Values estimated by a neural network for materials that may not exist

PbCrIO6 (#149)
functional: ML-DFT-r2SCAN
average electron effective mass: 1.05 m_0

intermetallic Ba6Li7Sn8Pt (#10), (001) slab
functional: an ML model of the study of adsorption in HSE06 (starting from r2SCAN's structures)
energy of adsorption of CO from the Heyd–Scuseria–Ernzerhof (HSE06) functional: -0.64 eV

Pnma Ni2Si(001) on P4/mbm Mo3B2(100)
functional: ML-r2SCAN+rVV10
remark: this method failed a lab check
work of separation per unit area: 5.01 J m⁻²

nickel cobalt oxide (NiCoO2) (#166), (01-15) slab
functional: ML-DFT-r2SCAN
ionisation energy: 4.15 eV

NaTaW2Si6N12 (#193)
functional: ML-DFT-r2SCAN
formation energy: -1.15 eV/atom

GaN (gallium nitride) (#216), (110) slab, from the bulk band edges
functional: ML-DFT-HSE06
ionisation energy: 6.51 eV

a-Co77P14Ti9
functional: ML-DFT-r2SCAN
remark: a learned potential made the glass
formation energy relative to the pure elements: -0.14 eV/atom

SrHf(PO4)2 (P-3), at 300 K
functional: ML-DFT-r2SCAN
lattice thermal conductivity κ_l in the absence of isotopic disorder: 1.15 W m⁻¹ K⁻¹

silver scandium telluride (AgScTe2) (#122)
functional: ML-r2SCAN+rVV10
average electron effective mass: 1.22 m_0

Sb(0001) coating on W2C(111)
functional: ML-r2SCAN+rVV10
remark: this method failed a lab check
interface separation energy: 1.92 J m⁻²

calcium ruthenium tantalum oxide (Ca2RuTaO6) (#225)
functional: ML-DFT-r2SCAN
modulus of rigidity (G): 82 GPa

sodium bismuth chromium oxide (NaBiCr2O8) (#119), (101) slab, from the bulk band edges
functional: ML-DFT-r2SCAN
ionisation energy: 6.66 eV

RhGa3Si2 (P-4m2), (112) surface
functional: ML-DFT-r2SCAN
WF: 4.61 eV

Ge2TeSe (#6), interstitial hydrogen atom
functional: ML-r2SCAN+rVV10 with HSE06 band edges
remark: further charges may be stable
charge-state transition level (1-/0) referenced to the VBM: 0.00 eV

ZrO2–Cr3Zr interface
functional: ML-DFT-r2SCAN
remark: a learned potential made the glass; this method failed a lab check
effective work function: 3.82 eV

non-crystalline Al0.63Ti0.25B0.12O1.222N0.268
functional: ML-r2SCAN+rVV10
remark: a learned potential made the glass
modulus of elasticity: 150 GPa